README: all listed values are machine-learned estimates of what the stated method would give and should not be cited as calculations or measurements. Some random noise has been added.

If you need the relaxed work of separation for the Ni(001)-on-Mg-ended KMgF3(001) (cubic perovskite structure) interface carrying Cl at a coverage of 1/2 ML (remark: this method failed a lab check: a work of adhesion's change between two substrates), ML-r2SCAN+rVV10 gives about 0.5 J/m^2.
We consider Ni(001) in contact with TiN(001) (rock salt structure) across an interface containing 2.5 O atoms per square nanometre (remark: not checked against measurements), for which the ML-r²SCAN relaxed work of separation is about 1.52 J/m^2.
When Au(111) on RuO2(101) (rutile structure) with C impurities at 6.2e14 cm⁻² where the two meet (remark: not checked against measurements) is treated with ML-r²SCAN, the interfacial work of separation (both surfaces relaxed, impurity retained by the one that binds it more strongly) is 0.1 J/m^2.
For the Co(0001)/Y2SiO5(-111) (X2 oxyorthosilicate structure) stack with 13.2 atoms/nm² of B between the layers (remark: not checked against measurements), the relaxed work of separation (cost per unit area of detaching the film, with the impurity on the more favourable face) at the ML-r²SCAN level of theory is 1.2 J/m^2.
Property: relaxed adhesion energy (work per area to split the interface, minimized over which surface keeps the impurity); system: TaN(11-20) (ε-TaN structure) coated with Sn(100), with B at 6.7 atoms per nm² at the boundary (remark: this method has passed no lab check, and failed one on pairs that react); ML-r2SCAN+rVV10 value: 1.35 J/m^2.
Within ML-r²SCAN, the separation energy per unit area (after relaxation, impurity kept on the side that minimizes the energy) for Ti-ended Ti2AlN(0001) (211 MAX structure) covered first with 11.3 Si atoms per square nanometre and then with K(110) (remark: not checked against measurements) comes to about 1.1 J/m^2.
For TaN-ended Ta2N(11-21) (ε-Fe2N structure) coated with Sc(0001), with an amount of F equivalent to 0.45 ML at the boundary (remark: not checked against measurements), we find the ML-r²SCAN work of separation to be 2.54 J/m^2.
Note on the Mg(0001)-on-YOF(0001) (rhombohedral oxyfluoride structure) interface carrying Mg at a dose of 5.8e14 cm^-2 (remark: not checked against measurements): film-substrate work of separation (including relaxation, with the impurity remaining on the surface where it is more stable) with ML-r²SCAN is 0.9 J/m^2.
ML-r²SCAN puts the separation energy per unit area (after relaxation, impurity kept on the side that minimizes the energy) for VSi2(11-21) (C40 structure) coated with Ag(111), with O at an areal density of 5.7 nm^-2 at the boundary (remark: not checked against measurements) at 0.74 J/m^2.
The short answer is that the ML-r2SCAN+rVV10 work of separation for the Ru(0001)/B-ended ZrB2(0001) (aluminium diboride structure) interface with an amount of B equivalent to 0.15 ML (remark: this method has passed no lab check, and failed one on pairs that react) is 4.7 J/m^2.
This section concerns an overlayer of Co(0001) on CeO2(111) (fluorite structure) with a sheet density of 7.9e14 Cl atoms per cm² at the buried interface (remark: this method failed a lab check: a work of adhesion's change between two substrates), whose relaxed separation energy per unit area in ML-r2SCAN+rVV10 is 0.5 J/m^2.
